crystal & space group & system & functional & remark & result \\
\hline
Ba3AgTeO6F & P21/m & (001) surface & ML-DFT (r2SCAN) & - & IP 3.16 eV \\
CuIn5S8 & F-43m & P on S's site & an ML model of the study of a defect (r2SCAN, against HSE06's band edges, with one trapped carrier's self-interaction removed) & further charges may be stable & defect formation energy (DFE) with E_F at the center of the band gap, under defect-favoring growth conditions 1.25 eV \\
(001)-oriented K₄BeP₁₄ surface & P1, #1 & - & ML-r2SCAN+rVV10 & - & IP 4.25 eV \\
tribarium tungstate (Ba₃WO₆) & Cc, #9 & - & ML-r2SCANh & without LO-TO splitting & highest phonon wavenumber at q = 0 (without LO–TO splitting) 815 cm⁻¹ \\